{"formula": "tetragonal LaCl₂Ge", "sg": "P4/mmm", "xc": "ML-DFT-r2SCAN", "plasma frequency ωp [eV]": 4.32}
{"formula": "orthorhombic Ta₉Al₄Cr₂₄GaCu", "sg": "Pmma", "xc": "ML-DFT-r2SCAN", "plasma frequency ωp [eV]": 2.13}
{"formula": "monoclinic La₈Co₃Pd₂", "sg": "C2/m", "xc": "ML-DFT-r2SCAN", "plasma frequency ωp [eV]": 2.20}
{"formula": "tetragonal PbPd₂O₄", "sg": "I4₁/a", "xc": "ML-DFT-r2SCAN", "plasma frequency ωp [eV]": 2.28}
{"formula": "orthorhombic La₂AlGe₃", "sg": "Pmm2", "xc": "ML-DFT-r2SCAN", "plasma frequency ωp [eV]": 4.08}
{"formula": "Au2ZnAl6", "sg": "Immm", "xc": "ML-DFT-r2SCAN", "plasma frequency ωp [eV]": 6.43}
{"formula": "rhombohedral Ba₃Fe₂NiPd₄Au₂", "sg": "R3̄m", "xc": "ML-DFT-r2SCAN", "plasma frequency ωp [eV]": 2.22}
{"formula": "tetragonal Y₂Ca₄SnGe₃", "sg": "P4̄m2", "xc": "ML-DFT-r2SCAN", "plasma frequency ωp [eV]": 2.84}
{"formula": "tetragonal Mg₂Pt₈Sb", "sg": "P4/mmm", "xc": "ML-DFT-r2SCAN", "plasma frequency ωp [eV]": 4.23}
{"formula": "tetragonal Y₂IrSi₂", "sg": "P4/mbm", "xc": "ML-DFT-r2SCAN", "plasma frequency ωp [eV]": 3.15}
{"formula": "Ca2RuInN", "sg": "P4/mmm", "xc": "ML-DFT-r2SCAN", "plasma frequency ωp [eV]": 4.71}
{"formula": "tetragonal ScGe", "sg": "P4/nmm", "xc": "ML-DFT-r2SCAN", "plasma frequency ωp [eV]": 4.20}